Estimated by a model fitted to DFT

ML-predicted r2SCAN+rVV10 run on P63/mmc Mg(0001) on R3c BiFeO3(11-20) (remark: this method failed a lab check: work of separation) finished: work of separation = 2.63 J/m^2
ML-predicted r2SCAN+rVV10 run on cesium(100)/copper(111) finished: work of separation = 0.81 J/m^2
ML-predicted r2SCAN+rVV10 run on P4/nmm SrHBr(001) on I41/amd ScPO4(110) finished: work of separation = 0.27 J/m^2
ML-predicted r2SCAN+rVV10 run on P4/mbm Nb3Si2(100) on P21/m TaSe3(10-2) finished: work of separation = 2.62 J/m^2
ML-predicted r2SCAN+rVV10 run on strontium(10-10)/lanthanum oxyfluoride (101) (remark: this method failed a lab check: work of separation) finished: work of separation = 0.76 J/m^2
ML-predicted r2SCAN+rVV10 run on cadmium tin phosphide (110)/silver indium sulfide (110) finished: work of separation = 1.32 J/m^2
ML-predicted r2SCAN+rVV10 run on Zr3Te(110)/bismuth metasilicate (100) (remark: this method failed a lab check: work of separation) finished: work of separation = 4.96 J/m^2
ML-predicted r2SCAN+rVV10 run on polar orthorhombic zirconia(100)/K2PtS2(001) finished: work of separation = 0.44 J/m^2
ML-predicted r2SCAN+rVV10 run on Fm-3m Ag(110) on R-3m NaYS2(0001) (remark: this method failed a lab check: work of separation) finished: work of separation = 0.58 J/m^2
ML-predicted r2SCAN+rVV10 run on scandium tantalate (110)/cadmium diphosphide (100) finished: work of separation = 0.5 J/m^2
ML-predicted r2SCAN+rVV10 run on ZrRu(110)/indium antimonide (110) (remark: this method failed a lab check: work of separation) finished: work of separation = 2.11 J/m^2
ML-predicted r2SCAN+rVV10 run on indium(101)/ScPd3(100) finished: work of separation = 2.97 J/m^2
ML-predicted r2SCAN+rVV10 run on Cu2HgSiSe4(010)/YCuS2(001) finished: work of separation = 0.46 J/m^2
ML-predicted r2SCAN+rVV10 run on TiGa3(101)/rubidium hexachlorostannate (111) (remark: this method failed a lab check: work of separation) finished: work of separation = 0.8 J/m^2
ML-predicted r2SCAN+rVV10 run on Nb3Pt(110)/titanium diboride (10-11) finished: work of separation = 4.62 J/m^2
ML-predicted r2SCAN+rVV10 run on I4/mcm CuAl2(110) on Fm-3m CdO(100) (remark: this method failed a lab check: work of separation) finished: work of separation = 1.77 J/m^2
ML-predicted r2SCAN+rVV10 run on film of zinc(0001) on vanadium carbide (110) (remark: this method has passed no lab check, and failed one on pairs that react) finished: work of separation = 2.66 J/m^2
ML-predicted r2SCAN+rVV10 run on MgPd(100)/YCu5(10-10) finished: work of separation = 3.45 J/m^2
ML-predicted r2SCAN+rVV10 run on ScPd3(110)/yttrium fluorosulfide (10-10) (remark: this method failed a lab check: work of separation) finished: work of separation = 1.24 J/m^2
ML-predicted r2SCAN+rVV10 run on palladium silicide (11-21)/lithium cobalt oxide (0001) (remark: this method failed a lab check: work of separation) finished: work of separation = 1 J/m^2
ML-predicted r2SCAN+rVV10 run on C2/c NdB3O6(10-1) on P4/nmm LaOF(001) finished: work of separation = 1.12 J/m^2
ML-predicted r2SCAN+rVV10 run on lanthanum dihydride (111)/sodium sulfide (111) (remark: this method failed a lab check: work of separation) finished: work of separation = 0.34 J/m^2
ML-predicted r2SCAN+rVV10 run on film of hafnium(0001) on tungsten monoboride (110) (remark: this method has passed no lab check, and failed one on pairs that react) finished: work of separation = 4.81 J/m^2
ML-predicted r2SCAN+rVV10 run on silicon(111)/tin disulfide (0001) finished: work of separation = 1.35 J/m^2